Rough figures, taken from calculations and perturbed at random.

Q: What is the approximate r2SCAN activation energy of diffusion for vacancy-mediated aluminum diffusion on the platinum sublattice in fcc platinum? A: 1.06 eV.
In this work, the activation energy of diffusion for vacancy-mediated tin diffusion on the tungsten sublattice in bcc tungsten at the approximate r2SCAN level is about 4.9 eV.
In the approximate r2SCAN description of Sn migration by the vacancy mechanism in Rh (Fm-3m, fcc, on Rh's site, paired with a vacancy of Rh), the activation energy of diffusion is about 3.47 eV.
The value we adopt for the approximate r2SCAN activation energy of diffusion of vacancy-mediated tungsten diffusion on the copper sublattice in fcc copper is 2.58 eV.
For the activation energy of diffusion of Cu migration by the vacancy mechanism in Al (Fm-3m, fcc, on Al's site, paired with a vacancy of Al), approximate r2SCAN yields about 1.50 eV.
System: vanadium migration by the vacancy mechanism in Ta (Im-3m, bcc, on Ta's site, paired with a vacancy of Ta); functional: approximate r2SCAN; activation energy of diffusion: about 3.87 eV.
We report the approximate r2SCAN activation energy of diffusion for Co migration by the vacancy mechanism in Pt (Fm-3m, fcc, on Pt's site, paired with a vacancy of Pt) (remark: In r2SCAN the guest polarises the host, so that the supercell has 24 Bohr magnetons at the lowest form, and 20 at the saddle; The program warned of saddle_point at the lowest form or on the highest hop, so an electronic state may not be the lowest) as 1.9 eV.
